{"formula": "non-crystalline Te₄₉Si₄₃S₈", "xc": "ML-r²SCAN+D3", "remark": "a learned potential made the glass", "estimated bandgap energy with band tails omitted [eV]": 1.5}
{"formula": "amorphous K91Sc9 oxide", "xc": "ML-r²SCAN with HSE06's shift", "remark": "a learned potential made the glass; this method failed a lab check", "estimated E_Tauc [eV]": 2.9}
{"formula": "Ti15WP16", "sg": "Cm", "xc": "ML-r²SCAN", "estimated band gap Eg [eV]": 0.0}
{"formula": "BaGa₂O₄", "sg": "P2₁/c", "case": "(100) facet, from the bulk band edges", "xc": "ML-r²SCAN", "ionisation energy [eV]": 6.0}
{"formula": "AlGaAs₂(100) [P4̄m2] [zincblende (110)] grown on DyNiSb(100) [F4̄3m]", "xc": "ML-r²SCAN+rVV10", "remark": "this method failed a lab check", "interface separation energy [J/m²]": 1.4}
{"formula": "Na₃Zn₄F₁₂", "sg": "Im3̄", "xc": "ML-r²SCAN", "estimated band gap Eg [eV]": 0.0}
{"formula": "Na(110)/B₂O₃(011̄1) (trigonal boria structure)", "xc": "ML-r²SCAN+rVV10 with HSE06 band edges", "φBn [eV]": 1.6}
{"formula": "Cu₂MgSiS₄(010) [Pmn2₁] grown on FeF₂(110) [P4₂/mnm]", "xc": "ML-r²SCAN+rVV10", "remark": "this method failed a lab check", "interface separation energy [J/m²]": 0.6}